Formula & Symmetry & Method & Remark & Result \\
\hline
monolayer SnS$_{2}$ in contact with Zn(0001) & - & ML-r²SCAN+rVV10 & - & unrelaxed work of separation 0.5 J/m² \\
InS & C2/m & ML-hybrid DFT (HSE06) & - & predicted band gap 2.0 eV \\
arsenic monoselenide & Cmc2$_{1}$, #36 & ML-r²SCANh & without LO-TO splitting & highest zone-center phonon frequency 296 cm-1 \\
ordered Rb$_{2}$Ge$_{0.5}$Si$_{0.5}$O$_{3}$ & Cm, #8 & ML-r²SCAN+rVV10 & - & formation energy -2.3 eV/atom \\
melt-quenched amorphous germanium-tellurium-selenium (17 at.% Ge, 72 at.% Te and 11 at.% Se) & - & ML-r²SCAN with HSE06's shift & a learned potential made the glass; this method failed a lab check & predicted Tauc gap 0.7 eV \\
RbZnCdSnS$_{6}$ & I$\bar{4}$2d, #122 & ML-DD-RSH-CAM with spin-orbit coupling & - & predicted band gap 3.0 eV \\
TiTaO(01$\bar{1}$1) & P3m1, #156 & ML-DFT (r2SCAN) & - & adsorption energy of F by r2SCAN -2.4 eV \\
melt-quenched amorphous Si$_{11}$Ta$_{11}$Hf$_{9.4}$O$_{68.5}$ & - & ML-r²SCAN+rVV10 & a learned potential made the glass & density 6.1 g/cm³ \\